Estimates for ideal, clean interfaces

According to ML-r2SCAN+rVV10, Pt (111) bonded to rutile-structured OsO2 (110) (remark: this method has passed no lab check, and failed one on pairs that react) has a work of separation of 1.98 J/m2. At the ML-r2SCAN+rVV10 level, Fm-3m HoS(100) on Cmc21 Rb2S3(110) (remark: this method failed a lab check: work of separation) shows a work of separation of 0.63 J/m2.